Estimated by a model fitted to DFT

Task: estimate the ML-r2SCAN meta-GGA result for In diffusing interstitially in strontium titanium oxide (I4/mcm, No. 140) (tetragonal, charge state +1).
Answer: migration barrier 1.04 eV

Q: What does surrogate HSE06 hybrid DFT give for a complex of Be in an interstitial position and a vacancy on the O sublattice in cuprite dicopper oxide?
A: The binding energy (positive if they attract) (v_O(0) + Be_i(+1) → v_O–Be_i(+1)) is 0.4 eV.

Q: What does ML-HSE06 hybrid DFT give for a complex of Cl in an interstitial position and a Zr atom occupying an Al lattice site in wurtzite aluminum nitride (remark: shallow levels aren't counted)?
A: The transition level above valence band (+1/0) is 2.59 eV.

Task: estimate the ML-estimated HSE06 hybrid DFT result for a complex of a Sn atom occupying a Hf lattice site and a N atom occupying an O lattice site in m-hafnium dioxide.
Answer: binding energy (positive if they attract) (N_O(+3) + Sn_Hf(0) → N_O–Sn_Hf(+3)) 0.59 eV

Task: estimate the surrogate HSE06 hybrid DFT result for Li on Ga's site next to interstitial N in wurtzite GaN (P63mc).
Answer: binding energy (positive if they attract) (Li_Ga(-2) + N_i(+1) → Li_Ga–N_i(-1)) 2.26 eV

Q: What does surrogate r2SCAN meta-GGA give for H migration by the interstitial mechanism in InGaZnO4 (P2/m) (ordered crystalline, charge -1)?
A: The migration barrier is 0.92 eV.

Q: What does surrogate HSE06 hybrid DFT give for interstitial Mn next to interstitial Na in BN (F-43m)?
A: The binding energy (positive if they attract) (Mn_i(+2) + Na_i(+1) → Mn_i–Na_i(+3)) is -0.97 eV.

Q: What does ML-HSE06 hybrid DFT give for a complex of N in an interstitial position and a Ge vacancy in germanium-I?
A: The binding energy (positive if they attract) (v_Ge(-1) + N_i(0) → v_Ge–N_i(-1)) is 2.28 eV.

Q: What does ML-predicted HSE06 hybrid DFT give for Au diffusing interstitially in gallia (C2/m, No. 12) (β-phase, charge state +3)?
A: The migration barrier is 1.16 eV.

Task: estimate the ML-HSE06 hybrid DFT result for a complex of a Hf atom occupying a Ga lattice site and antisite Ga on the Sb sublattice in cubic gallium antimonide (remark: shallow levels aren't counted).
Answer: transition level above valence band (0/-1) 0.04 eV

Q: What does ML-HSE06 hybrid DFT give for a complex of vanadium in an interstitial position and a Sc atom occupying a Mg lattice site in rock salt magnesia (remark: shallow levels aren't counted)?
A: The transition level above valence band (+3/+2) is 3.4 eV.

Q: What does ML-HSE06 hybrid DFT give for S diffusing interstitially in tungsten diselenide (P63/mmc, No. 194) (bulk 2H, charge state -2)?
A: The migration barrier is 1.47 eV.

Q: What does ML-estimated HSE06 hybrid DFT give for a complex of Mn in an interstitial position and a W atom occupying an In lattice site in c-indium sesquioxide (remark: shallow levels aren't counted)?
A: The transition level above valence band (+3/+2) is 2.2 eV.

Q: What does estimated HSE06 hybrid DFT give for Ag on B's site next to a vacancy of B in cubic BAs (F-43m)?
A: The binding energy (positive if they attract) (Fermi level at the valence band's top) is 1.62 eV.

Q: What does ML-estimated HSE06 hybrid DFT give for diffusion of the K(C)-V(C) complex in carbon (Fd-3m, No. 227) (diamond-cubic, charge state -2)?
A: The migration barrier is 8.2 eV.

Task: estimate the estimated HSE06 hybrid DFT result for Mg on Zr's site next to a vacancy of Zr in monoclinic ZrO2 (P21/c).
Answer: binding energy (positive if they attract) (between neutral defects) 1.14 eV